{"formula": "Ti2Tc3Mg3", "sg": "R32", "case": "(10-10) surface", "xc": "an ML model of the study of adsorption in HSE06 (starting from r2SCAN's structures)", "adsorption energy of H by HSE06 [eV]": -0.96}